Formula  Method  Remark  Interfacial work of separation [J m-2]
P63/mmc Zn(0001)/Aea2 Si2CN4(100) interface  ML-r²SCAN+rVV10  this method failed a lab check  0.8
F-43m NbFeSb(110)/Fddd RuAl2(111) interface  ML-r²SCAN+rVV10  this method failed a lab check  3.1
R-3m PdCoO2(0001) on Fd-3m C(111)  ML-r²SCAN+rVV10  this method failed a lab check  5.6
P6222 TaGe2(10-10)/P4/nmm ZrSiS(001) interface  ML-r²SCAN+rVV10  this method failed a lab check  1.3